Estimates for ideal, clean interfaces

compound	functional	remark	work of separation [J/m²]
Co(0001) on MgCO3(10−14) (calcite structure)	ML-predicted r2SCAN+rVV10	this method failed a lab check: a work of adhesion's change between two substrates	0.52
hexagonal Si3N4(0001) deposited on CaMg2As2(0001)	ML-predicted r2SCAN+rVV10	-	2.54
cubic GeTe(110) deposited on Lu2Sn2O7(110)	ML-predicted r2SCAN+rVV10	-	0.66
NiSi2(110) deposited on Pd(100)	ML-predicted r2SCAN+rVV10	-	4.11
Sr(111)/MoSi2(110) (molybdenum disilicide type) interface	ML-predicted r2SCAN+rVV10	this method has passed no lab check, and failed one on pairs that react	1.64
TiAl(101) on YB2(10−11) (aluminium diboride structure)	ML-predicted r2SCAN+rVV10	this method has passed no lab check, and failed one on pairs that react	2.77
FePt(101) deposited on Th2N2Te(101)	ML-predicted r2SCAN+rVV10	this method failed a lab check: work of separation	1.06
In(110) deposited on YSi(010)	ML-predicted r2SCAN+rVV10	-	1.53
TaN(10-10) (P-62m) deposited on MgTiO3(0001)	ML-predicted r2SCAN+rVV10	this method failed a lab check: work of separation	2.37
HgIn(01-12) deposited on AlB2(0001)	ML-predicted r2SCAN+rVV10	-	1.36
Pt(100) deposited on TiO(001)	ML-predicted r2SCAN+rVV10	-	4.35
Pd3Te2(010) deposited on YbHg(100)	ML-predicted r2SCAN+rVV10	-	2.66
Ni2Si(001) deposited on SrCu2O2(100)	ML-predicted r2SCAN+rVV10	this method failed a lab check: work of separation	1.85
P4/nmm LaCuOSe(101) on Fm-3m KH(100)	ML-predicted r2SCAN+rVV10	-	0.65
RuO2(110) deposited on ZrB2(10-11)	ML-predicted r2SCAN+rVV10	-	3.06
TiB2(10-11) deposited on Nb3Pt(110)	ML-predicted r2SCAN+rVV10	-	4.48
Mo5Si3(100) deposited on Na(100)	ML-predicted r2SCAN+rVV10	-	1.37
ZrB2(10-11) deposited on HfSiO4(101)	ML-predicted r2SCAN+rVV10	this method failed a lab check: work of separation	1.46
TbZn(110) deposited on NbPd3(101)	ML-predicted r2SCAN+rVV10	-	3.47
Ar(111) deposited on MgTiO3(0001)	ML-predicted r2SCAN+rVV10	-	0.15
Fm-3m Al(111) on Fm-3m Ac(100)	ML-predicted r2SCAN+rVV10	-	1.87
Sr(001) on SrO(001) (rock salt structure)	ML-predicted r2SCAN+rVV10	this method failed a lab check: a work of adhesion's change between two substrates	0.56
Pt(001)/CaF2(111) (fluorite type) interface	ML-predicted r2SCAN+rVV10	this method failed a lab check: a work of adhesion's change between two substrates	0.47
Cs(100) deposited on TiB(210)	ML-predicted r2SCAN+rVV10	-	0.91
Fm-3m ScS(100) on F-43m GaAs(100)	ML-predicted r2SCAN+rVV10	this method failed a lab check: work of separation	0.84
PtGe2(010) deposited on Al(111)	ML-predicted r2SCAN+rVV10	-	1.93
TaSi2(0001) deposited on Pt3Si(11-1)	ML-predicted r2SCAN+rVV10	-	4.12
CoPt(001) deposited on MoC(10-10)	ML-predicted r2SCAN+rVV10	-	5
PbCl2(100) deposited on RuSi(100)	ML-predicted r2SCAN+rVV10	-	0.86
PrH2(110) deposited on CaGa2As2(11-20)	ML-predicted r2SCAN+rVV10	this method failed a lab check: work of separation	1.24
Mo2B(001) deposited on Mn3Ga(001)	ML-predicted r2SCAN+rVV10	-	5.13
Pt2Ge3(100) deposited on Os(10-10)	ML-predicted r2SCAN+rVV10	-	3.78